Neural-network predictions for real and hypothetical materials:

Crystal  Space group  System  Method  Remark  Result
CsRbGeO$_2$Se  #12  -  ML-r2SCAN meta-GGA  -  clamped-ion permittivity ε$_∞$ computed with the r2SCAN functional 3.0
Cs2H6K3Rb  C2/m  -  ML-r2SCAN+rVV10  -  enthalpy of formation -0.3 eV atom⁻¹
intermetallic HfIr$_2$Bi  #83  -  ML-r2SCAN meta-GGA  -  predicted band gap E$_g$ 0.0 eV
P6222 NbSi2(10-10) on F-43m GaSb(110)  -  -  ML-r2SCAN+rVV10 with HSE06 band edges  this method failed a lab check  n-type Schottky barrier height 0.6 eV
Mg$_2$V$_4$Ni$_3$Ru$_3$W$_4$  #99  -  ML-r2SCAN meta-GGA  -  elastic shear modulus 93 GPa
DyNiPtO$_4$ (dysprosium nickel platinum oxide)  #139  -  ML-HSE06 hybrid DFT  4f levels left out  predicted band gap E$_g$ 0.0 eV
Ga(010) on Sr-terminated orthorhombic perovskite-structured SrZrO$_3$(010)  -  -  ML-r2SCAN+rVV10  this method failed a lab check  work of interfacial separation per unit area 1.0 J/m²
Nb35AlFe21Cu2  Im-3m  (310) surface  ML-r2SCAN meta-GGA  -  γ$_{surf}$ 2.6 J/m²
Nb$_4$SbMo$_4$  #160  -  ML-r2SCAN meta-GGA  -  elastic shear modulus 86 GPa
Si(111) covered by ZrRu  -  -  ML-r2SCAN with HSE06 band edges  this method failed a lab check  n-type Schottky barrier height 0.3 eV
intermetallic Lu$_2$PtAl$_6$ (1 0 0)  #99  -  ML-r2SCAN meta-GGA  -  electron work function 4.2 eV
amorphous Zr51Co17Pt17Cu15  -  -  ML-r2SCAN meta-GGA  a learned potential made the glass; the modulus is about 15% above a fully relaxed glass's  modulus of elasticity in tension 86 GPa